Output of a DFT surrogate for known or invented materials (not first-principles results)

| formula | space group | system | theory | remark | result |
|---|---|---|---|---|---|
| C(0001) [P6$_3$/mmc]/RbCaF$_3$(100) [Pm$\bar{3}$m] | - | - | ML-r2SCAN+rVV10 with HSE06 band edges | this method failed a lab check | Φ$_{Bn}$ 5.0 eV |
| La$_3$Se$_4$/Ga$_2$AsSb(001) interface | - | - | ML-r2SCAN with HSE06 band edges | this method failed a lab check | Φ$_{Bn}$ 0.0 eV |
| triclinic Sb$_2$OS$_2$ (antimony oxysulfide) | P$\bar{1}$ | C on the S site | ML-r2SCAN+rVV10 with HSE06 band edges | further charges may be stable | (−1/0) level relative to the valence band maximum 0.9 eV |
| Li5Nb3As2O10F10 | P21 | - | ML-r2SCAN0 | - | optical permittivity ε$_{opt}$ 2.6 |
| orthorhombic GaSnTe | Pnna | - | ML-r2SCAN+rVV10 | without LO-TO splitting | highest Γ-point phonon frequency 251 1/cm |
| SrMgAg | Pnma | - | ML-r²SCAN | - | plasma frequency 4.0 eV |
| rhombohedral Zn$_4$TeSe$_3$ | R3m | Nd on the Zn site | ML-r2SCAN+rVV10 with HSE06 band edges | further charges may be stable; 4f levels left out | (0/+1) level relative to the valence band maximum 1.4 eV |
| monoclinic Cu$_2$CdSiSe$_2$S$_2$ | C2 | Al on the Si site | ML-r2SCAN with HSE06 band edges | further charges may be stable | (−1/0) level relative to the valence band maximum 0.1 eV |
| LiLuZn2Te4 | R3m | - | ML-r2SCAN+rVV10 | - | estimated energy band gap 1.3 eV |
| tetragonal Zr$_8$Sc$_4$ZnN$_8$ | P$\bar{4}$m2 | (114) facet | ML-r²SCAN | - | vacuum work function 2.9 eV |
| MnO$_2$(100) [P4$_2$/mnm] on a BaZrO$_3$(100) [Pm$\bar{3}$m] substrate | - | - | ML-r2SCAN+rVV10 with HSE06 band edges | - | VBO (MnO$_2$ relative to BaZrO$_3$) -0.3 eV |
| trigonal K$_3$NaCu$_2$H$_6$ | P$\bar{3}$m1 | - | ML-HSE06 | - | optical permittivity ε$_{opt}$ 3.1 |
| cubic Pd$_2$HfTi | Fm$\bar{3}$m | Ti–Pd antisite pair, charge: 0 | ML-r²SCAN | - | ΔE for site exchange of a nearby atom pair 0.8 eV |
| amorphous La76P12C8B4 | - | - | ML-r²SCAN | a learned potential made the glass | gravimetric density 6.0 g/cc |
| monoclinic RaSc$_2$Se$_4$ | P2/m | (001) facet | ML-r²SCAN | - | ionization potential (IP) 2.3 eV |
| tetragonal Zr$_2$Ni$_2$Rh | P4/mbm | (101) facet | ML-r²SCAN | - | vacuum work function 3.8 eV |
| orthorhombic Hf$_2$SnSi | Pmma | - | ML-r²SCAN | - | formation enthalpy -0.5 eV atom⁻¹ |
| CoIn | P213 | In and Co on each other's sites, charge: 0 | ML-r²SCAN | - | ΔE for site exchange of a nearby atom pair 1.1 eV |
| AgZn/AlN(000$\bar{1}$) interface | - | - | ML-r2SCAN with HSE06 band edges | this method failed a lab check | Φ$_{Bn}$ 3.6 eV |
| monoclinic InSi$_3$SeCl$_9$ | P2$_1$/c | - | ML-r2SCAN+rVV10 | - | conduction-band effective mass 2.5 m₀ |
| TaN(11$\bar{2}$0) [P$\bar{6}$2m]/AgLaOS(001) [P4/nmm] | - | - | ML-r2SCAN+rVV10 with HSE06 band edges | this method failed a lab check | Φ$_{Bn}$ 2.2 eV |
| trigonal Sc$_6$PtC$_4$ | P3 | - | ML-r2SCAN+rVV10 | - | formation enthalpy -0.7 eV atom⁻¹ |
| tetragonal Cd$_2$MoSe$_4$ | I$\bar{4}$2m | (101) facet | an ML model of the study of adsorption in HSE06 (starting from r2SCAN's structures) | - | HSE06 adsorption energy of H 0.1 eV |
| Ti$_3$B$_4$(001) [Immm]/PrBr$_3$(10$\bar{1}$0) [P6$_3$/m] | - | - | ML-r2SCAN+rVV10 with HSE06 band edges | this method failed a lab check; 4f levels left out | Φ$_{Bn}$ 0.5 eV |
| triclinic Ag$_3$TaF$_8$ | P1 | - | ML-r2SCAN+rVV10 | - | effective mass of holes 9 m₀ |
| non-crystalline 85.7SiO$_2$·7.4La$_2$O$_3$·6.9Al$_2$O$_3$ | - | - | an ML model of a learned potential | - | specific mass 2.8 g/cc |
| tetragonal K$_3$SrTeBr$_3$ | P4/mmm | - | ML-HSE06 | - | estimated energy band gap 3.2 eV |
| cubic trimagnesium dinitride | - | - | ML-r²SCAN | - | formation enthalpy -0.9 eV atom⁻¹ |
| LiBe2AlS4 | I-4 | at 300 K | ML-r²SCAN | - | isotopically pure lattice thermal conductivity 35 W m⁻¹ K⁻¹ |
| orthorhombic SrAlAgS$_3$ | Cmcm | - | ML-r2SCAN and r2SCAN+rVV10 | - | optical permittivity ε$_{opt}$ 5.7 |
| cubic IrRu$_3$ | Pm$\bar{3}$m | (221) facet | ML-r²SCAN | - | vacuum work function 4.8 eV |
| amorphous As73Al18Ti9 oxynitride with 34% N | - | - | an ML model of a learned potential | - | specific mass 4.0 g/cc |